Predictions of a model fitted to DFT for possibly hypothetical materials (not simulated directly):

When Ba2SnO3 (P21/c) is calculated with ML-HSE06, the predicted band gap with spin-orbit coupling is 2.82 eV.
We ran ML-r²SCAN+rVV10 on Ag₂BeGe₇SbSc₃Te₁₆ (P2₁, No. 4) and found that its predicted gap slope with log volume is 1.60 eV.
When AsBeCrO₅ (Pnma, No. 62) is calculated with ML-r2SCAN, the hole density of states mass is 10.6 m_e.
When Sn on Bi's site in BiAsO4 (P21/c) (in the growth that favours it most) is calculated with ML-r²SCAN with HSE06 band edges (remark: further charges may be stable), the formation energy with Fermi level at valence band top (charge +1) is -0.62 eV.
When B₅La₂ (C2/c, No. 15) is calculated with ML-r2SCAN, the elastic constant (C66) is 46.6 GPa.
We ran ML-r2SCAN on Hf₃O₈Sr₂ (P2₁/c, No. 14) (temperature: 300 K) and found that its isochoric heat capacity is 2.21 MJ/(m³ K).
When Ga₉La₂Sr (P4/mmm, No. 123) is calculated with ML-r2SCAN, the elastic constant (C11) is 102 GPa.
We ran ML-r2SCAN on magnesium ditantalate (MgTa₂O₆) (Pnma, No. 62) (temperature: 300 K) and found that its median speed (heat carriers) is 2.87 km/s.
We ran ML-r2SCAN on the BiCsO₂ (010) surface (C2/c, No. 15) and found that its filled surface states above valence top is 0.136 eV.
When Zr3NbPd16Ru20 (P42/mcm) is calculated with ML-r2SCAN, the interband ε2 (5 eV) is 7.15.
We ran ML-r2SCAN on Ba2ZnIn2Pd7Pt4 (Cm) and found that its predicted band gap with spin-orbit coupling is 0.00 eV.
When Ac₃Cd₂SbTe₂Zn (P3m1, No. 156) is calculated with ML-r²SCAN+rVV10, the permittivity at 633 nm (ε1) is 6.6.